Estimated by a model fitted to DFT

1. ferroelectric orthorhombic HfO2, Ta(Hf)-Na(i): ML-HSE06 hybrid DFT pairing energy (Ta(Hf)^3- + Na(i)^1+ ⇌ (Ta(Hf)-Na(i))^2-, positive means attraction) 1.14 eV
2. 4H-SiC (P6_3mc), Mo(Si)-H(i): ML-predicted HSE06 hybrid DFT pairing energy (Mo(Si)^1+ + H(i)^1- ⇌ (Mo(Si)-H(i))^0, positive means attraction) 1.5 eV